Ir3W4Si (R3) was studied in ML-DFT-r2SCAN, where its room-temperature resistivity equals 85 μΩ cm.
Within ML-DFT-r2SCAN, In3Co3P4 (P21/m) is found to have a room-temperature resistivity of 63 μΩ cm.
Within ML-DFT-r2SCAN, AlRhTa (P21) is found to have a room-temperature resistivity of 113 μΩ cm.
Within ML-DFT-PBEsol, Ti5Te4 (I4/m) is found to have a room-temperature resistivity of 125 μΩ cm.
AgSbSe3 (Cmmm) was studied in ML-DFT-r2SCAN, where its room-temperature resistivity equals 99 μΩ cm.
Lu4GeS3 (I4/mmm) was studied in ML-DFT-r2SCAN, where its room-temperature resistivity equals 20.6 μΩ cm.
Within ML-DFT-r2SCAN, scandium monotelluride (P63/mmc) is found to have a room-temperature resistivity of 59 μΩ cm.
Within ML-DFT-r2SCAN, Ti3C2O (P21/m) is found to have a room-temperature resistivity of 33.4 μΩ cm.
Zn3AgY4 (R-3m) was studied in ML-DFT-r2SCAN, where its room-temperature resistivity equals 44.4 μΩ cm.
Zr2Ru2LaB (P4/mmm) was studied in ML-DFT-r2SCAN, where its room-temperature resistivity equals 31.0 μΩ cm.
Sn2CoSc4 (C2/m) was studied in ML-DFT-r2SCAN, where its room-temperature resistivity equals 117 μΩ cm.
Within ML-DFT-r2SCAN, Pd3Zr (P63/mmc) is found to have a room-temperature resistivity of 15.4 μΩ cm.